ML-r2SCAN meta-GGA gives a dilute Ge solute in Mo (Im-3m) an E_sol relative to the pure solute element of -0.04 eV.

ML-r2SCAN meta-GGA predicts that Sr3Li14Cr3O12 (Cmcm) has an estimated E_g of 0.81 eV.

ML-RPBE predicts that the La₁₂AlGe₈C₃(001) surface (Amm2) has a RPBE adsorption energy of O of -1.78 eV.

ML-r2SCAN meta-GGA gives the MgSn₃Au₄(114) surface (I4/mmm) a vacuum work function of 4.36 eV.

ML-r2SCAN meta-GGA predicts that the Sc₂AlV₂H₃(100) surface (I4) has an E_surf of 1.58 J/m2.

ML-r2SCAN meta-GGA predicts that ZnO-doped SiO₂ glass (14 mol% ZnO) (remark: a learned potential made the glass) has an ε(0) of 4.52.

ML-r2SCAN+rVV10 with HSE06 band edges predicts that the Pd (111)/LaPO₄ (001) interface has a barrier height Φ_Bn of 3.96 eV.

ML-r2SCANh gives RbAg₂GaO₃ (Pnma) a static relative permittivity of 8.9.

an ML model of a dielectric-dependent hybrid + SOC gives the interface of Ba₀.₅Pb₀.₅SnO₃ with SrHfO₃ grown on LaScO₃(001) (remark: this method failed a lab check) a VBO (Ba₀.₅Pb₀.₅SnO₃ − SrHfO₃) of 0.48 eV.

ML-r2SCAN meta-GGA gives the La₂Al₃Si(0001) surface (P6/mmm) a vacuum work function of 2.49 eV.

ML-RPBE gives the TlLa₅N₄(011̄5) surface (R3̄m) a RPBE E_ad(OH) of -1.81 eV.

ML-r2SCAN and HSE06 predicts that Sr2DyRuO6 (P21/c) has a static relative permittivity of 21.8.

ML-r2SCAN+rVV10 gives Te₇₄Ge₁₄As₁₂ glass (remark: a learned potential made the glass) a formation energy of 0.10 eV atom⁻¹.

an ML model of the study of a defect (r2SCAN, against HSE06's band edges) gives Sm on the Mg site in magnesium boride MgB₇ (Imma, no. 74) (remark: further charges may be stable) a mid-gap defect formation energy in the most favourable chemical-potential limit of 0.78 eV.

ML-r2SCAN+rVV10 predicts that monolayer PtS2 on WSi2(110) has an unrelaxed work of separation W_sep of 1.43 J/m2.

ML-HSE06 + SOC predicts that the interface of Al₀.₆₈₇₅Ga₀.₃₁₂₅As₀.₆₈₇₅P₀.₃₁₂₅ with GaAs grown on GaAs(001) (remark: this method failed a lab check) has a CBO (GaAs − Al₀.₆₈₇₅Ga₀.₃₁₂₅As₀.₆₈₇₅P₀.₃₁₂₅) of -0.11 eV.

an ML model of a learned potential predicts that amorphous Mg61Si27Al8Ti4 oxide has a dens. of 2.83 g/cm^3.

ML-r2SCAN and r2SCAN+rVV10 predicts that KY(BH₄)₄ (P4̄2m) has a static relative permittivity of 4.56.

ML-HSE06 hybrid DFT gives SrTiFe2Co2As6O18 (P-1) a high-frequency relative permittivity of 3.80.

ML-r2SCAN meta-GGA gives a-HfSiO₄ with a RhSc overlayer (remark: a learned potential made the glass; this method failed a lab check) an effective metal work function of 3.89 eV.

ML-r2SCAN+U gives Sr₃CaCdCuO₉ (I4̄3m) a modulus of rigidity (G) of 42.5 GPa.

ML-evGW0 gives Mg4Cd12TeS15 (R3m) an estimated E_g of 2.12 eV.

an ML model of a dielectric-dependent hybrid + SOC gives the interface of PbSnO₃ with KTa₀.₂₅Sb₀.₇₅O₃ grown on SrSnO₃(001) (remark: this method failed a lab check) a VBO (PbSnO₃ − KTa₀.₂₅Sb₀.₇₅O₃) of 0.87 eV.

ML-r2SCAN+rVV10 gives Na₃YO₃ (Pm3̄m) a modulus of rigidity (G) of 51 GPa.

ML-HSE06 + SOC predicts that the interface of Zn₀.₅Cd₀.₃₇₅Mg₀.₁₂₅S with In₀.₂₅Al₀.₇₅As₀.₅Sb₀.₅ grown on InP(110) (remark: this method failed a lab check) has a VBO (Zn₀.₅Cd₀.₃₇₅Mg₀.₁₂₅S − In₀.₂₅Al₀.₇₅As₀.₅Sb₀.₅) of -1.65 eV.

ML-r2SCAN+rVV10 gives NiP₂Se₆ (C2) (at T = 300 K) a phonon thermal conductivity of the isotopically pure crystal of 4.5 W/m-K.

ML-r2SCAN meta-GGA gives AlP₃O₉ (C2) (remark: without LO-TO splitting) a maximum zone-center phonon frequency (no LO-TO splitting) of 1310 1/cm.

ML-HSE06 hybrid DFT predicts that SmTlGaFeF₁₂ (R3̄) has a high-frequency relative permittivity of 2.32.

ML-r2SCAN+rVV10 predicts that Al₀.₆₄Ba₀.₃₆O₀.₅₉N₀.₄₈ glass (remark: a learned potential made the glass) has a formation energy of -2.25 eV atom⁻¹.

ML-HSE06 + SOC predicts that the interface of In₀.₁₂₅Ga₀.₈₇₅Sb with Hg₀.₄₃₇₅Cd₀.₁₈₇₅Mg₀.₃₇₅Se grown on GaSb(001) (remark: this method failed a lab check) has a VBO (In₀.₁₂₅Ga₀.₈₇₅Sb − Hg₀.₄₃₇₅Cd₀.₁₈₇₅Mg₀.₃₇₅Se) of 1.35 eV.

ML-r2SCAN+rVV10 predicts that Zr₇₇H₂₃ glass (2.260 g/cm3) (remark: a learned potential made the glass) has a modulus of elasticity of 83 GPa.

ML-HSE06 hybrid DFT gives the Ba₂ZnP₂(011) surface (Ibam) (from the bulk band edges) a valence band maximum below the vacuum level of 3.49 eV.